At the ML-r²SCAN+rVV10 and HSE06 level, AgCu₂F₁₂ (space group P1̄) shows an ε_ionic of 2.6.

According to ML-r2SCAN meta-GGA, PdAu₄ (space group P3₁21) has a net magnetic moment μ of 0.00 Bohr magnetons per atom.

At the ML-r2SCAN meta-GGA level, La₈Y₇Cu₄Ni₁₄Ir (space group Cmce) shows a λ_dip (reflectance) of 483 nm.

At the ML-r²SCAN+rVV10 and r²SCAN level, Rb6Ti3Au4S15 (space group Cc) shows a strongest infrared line wavenumber of 391 cm^-1.

According to ML-r²SCAN+rVV10, Ni(111) on CoSi(001) (FeSi structure) (remark: this method failed a lab check) has an angle of contact of 51 deg.

According to ML-HSE06 hybrid DFT, N substituting for O (NO) in Y₄Sb₃ClO₁₃ (space group P6̄m2) (remark: further charges may be stable) has a transition level ε(0/-) measured down from the CBM of 2.5 eV.

According to ML-r2SCAN meta-GGA, Er₃Mn₄Ge₄ (space group Immm) has a mean atomic volume of 18 Å³/atom.

At the ML-r²SCAN shifted to the HSE06 gap level, Cs₂KRbBe₄F₁₂ (space group P4̄2₁m) shows an α at 589 nm (direct transitions only) of 0 per μm.

According to ML-r2SCAN meta-GGA, ZrTi₂Ru (space group Immm) has a smallest eigenvalue of the unscreened plasma frequency tensor of 3.6 eV.

According to ML-r²SCAN + SOC, Na₂HgO₂ (space group I4/mmm) has a VB spin splitting of 0.0 meV.

At the ML-r2SCAN meta-GGA level, a (001)-oriented BaNiP₃O₂N₅ surface (space group P2₁/c) shows a mean in-plane tensile surface stress of 1.2 N/m.

At the ML-r²SCAN+U and HSE06 level, PdFe(PO4)2 (space group Ama2) shows an effective d33 along the optimum direction of 4 pC/N.